Crystal  Symmetry  Case  Functional  Remark  Result
ordered InTe0.5Se0.5  I-42d  C(Te) center  ML-HSE06 hybrid DFT  further charges may be stable  transition level above valence band (0/-1) 0.16 eV
Y4PtGe8  Pmm2  -  ML-r2SCAN meta-GGA  -  bulk modulus 83 GPa
Te24.88Ge5.31Nb1.99La1O66.83 glass  -  -  ML-r²SCAN+rVV10  a learned potential made the glass  Young's modulus 49.9 GPa
β-Al1.5Ga0.5O3/β-Al0.75In0.25GaO3 heterostructure, strained to β-AlIn0.5Ga0.5O3 (010)  -  -  an ML model of a dielectric-dependent hybrid + SOC  this method failed a lab check  hole barrier from the first layer into the second -0.15 eV